Surrogate-model predictions

Calculations on an Al_Hf substitution next to nickel at a hafnium site in baddeleyite-type HfO2 with estimated HSE06 (remark: shallow levels aren't counted) yield a 0/-1 charge-state transition energy above the VBM of 1.24 eV. Calculations on an extra, interstitial copper atom paired with an extra, interstitial lithium atom in β-Ga2O3 with ML-HSE06 (remark: shallow levels aren't counted) yield a +3/+2 charge-state transition energy above the VBM of 1.48 eV. With surrogate HSE06, we obtain for interstitial O next to interstitial Zr in HfZrO4 (Pc) (an ordered alloy) (remark: shallow levels aren't counted) a transition level for 0/-1 relative to the VBM of 4.67 eV. With surrogate HSE06, we obtain for a complex of a single Sb atom replacing Ti and substitutional Ga on the Ti site at nearest-neighbour separation in rutile TiO2 (P42/mnm) (remark: shallow levels aren't counted) a +1/0 ionization level above the VBM of 0.27 eV. Calculations on germanium at the silicon position next to vanadium at an interstitial site in alpha-quartz silicon dioxide (No. 154) with ML-predicted HSE06 hybrid DFT (remark: shallow levels aren't counted) yield an E(2+/+) - E_VBM of 2.84 eV. With ML-estimated HSE06, we obtain for the Lu_In-Mg_In complex in bixbyite In2O3 (Ia-3) (remark: shallow levels aren't counted) a transition level above valence band (+1/0) of 0.45 eV. Calculations on a complex of Mg at a Zn site and a N_i interstitial in InGaZnO4 (P2/m) (an ordered alloy) with ML-predicted HSE06 (remark: shallow levels aren't counted) yield a thermodynamic 0/-1 level above the valence band of 2.22 eV. Calculations on silicon replacing an aluminum atom beside sodium substituting for aluminum in α-Al2O3 (R-3c) with estimated HSE06 (remark: shallow levels aren't counted) yield a transition level for +2/+1 relative to the VBM of 0.34 eV.